formula; space group; functional; result
hexagonal CsCa(CO₃)F; No. 189; ML-hybrid DFT (HSE06); optical dielectric constant 2.42
triclinic SnGe₃Te₁₂O₃₂; No. 2; ML-hybrid DFT (HSE06); optical dielectric constant 4.21
CaHI; P4/nmm; ML-r2SCAN and r2SCAN+rVV10; optical dielectric constant 4.19
triclinic C₁₃H₁₆O₄; No. 2; ML-DFT (r2SCAN); optical dielectric constant 2.69
triclinic KPu(SO₄)₂; No. 2; ML-hybrid DFT (HSE06); optical dielectric constant 2.68
La2O3; P31c; ML-DFT (r2SCAN); optical dielectric constant calculated with r2SCAN 4.43
tetragonal YbErTl₄Cl₂O₈; No. 123; ML-DFT (r2SCAN); optical dielectric constant 5.08
monoclinic HfZn₂In₂Sb₄O₁₅; No. 14; ML-hybrid DFT (HSE06); optical dielectric constant 4.46
CrVF8; P21; ML-hybrid DFT (HSE06); optical dielectric constant 2.69
6H-perovskite Ba₃LuRu₂O₉; -; ML-hybrid DFT (HSE06); optical dielectric constant 5.64
triclinic La₃Cr₃MoW₂O₁₈; No. 1; ML-hybrid DFT (HSE06); optical dielectric constant 4.72
SrCaPbZr3O9; Pnma; ML-hybrid DFT (HSE06); optical dielectric constant 4.50
monoclinic LiTaSiO₅; No. 15; ML-r2SCANh; optical dielectric constant 3.43
cubic Sr₈TeS₇; No. 225; ML-DFT (r2SCAN); optical dielectric constant calculated with r2SCAN 4.40
rhombohedral BaGe₇P₁₂; No. 148; ML-DFT (r2SCAN); optical dielectric constant 11.5
rhombohedral Ba₃Dy₄S₉; No. 155; ML-r2SCAN0; optical dielectric constant 5.04
Al4ZnCdIrPdO12; C2/c; ML-hybrid DFT (HSE06); optical dielectric constant 4.51
triclinic Sr₂LiMn₂FeF₁₄; No. 1; ML-hybrid DFT (HSE06); optical dielectric constant 2.36
triclinic MnHf₂TaN₅; No. 1; ML-hybrid DFT (HSE06); optical dielectric constant 8.5
rhombohedral Sr₃Bi₄O₉; No. 146; ML-hybrid DFT (HSE06); optical dielectric constant 4.34
orthorhombic CsTmZnSe₃; No. 63; ML-hybrid DFT (HSE06); optical dielectric constant 4.91
Li2MgZrTa2W3O18; P3; ML-DFT (r2SCAN); optical dielectric constant 4.70
rhombohedral Ca₃As₂S₈; No. 167; ML-hybrid DFT (HSE06); optical dielectric constant 4.34
monoclinic Li₇Mg₇NbSi₇Ag₈O₃₁; No. 7; ML-DFT (r2SCAN); optical dielectric constant calculated with r2SCAN 3.30
triclinic MgSc₄Nb₂Pd₂O₁₄; No. 1; ML-DFT (r2SCAN); optical dielectric constant calculated with r2SCAN 5.61
Mg2ScTaO6; P212121; ML-hybrid DFT (HSE06); optical dielectric constant 3.73
monoclinic Ba₂Cu₃BrClO₄; No. 4; ML-hybrid DFT (HSE06); optical dielectric constant 3.97
Y3Sc3Zn2In4Se17; R-3m; ML-hybrid DFT (HSE06); optical dielectric constant 6.72
cubic LiZnAlF₆; No. 224; ML-hybrid DFT (HSE06); optical dielectric constant 1.99
Hf2ZrSc6O15; Pm; ML-DFT (r2SCAN); optical dielectric constant 4.53
BaCu(SO3)2; C2/c; ML-hybrid DFT (HSE06); optical dielectric constant 2.89
tetragonal LaNaO₄; No. 88; ML-DFT (r2SCAN); optical dielectric constant 3.31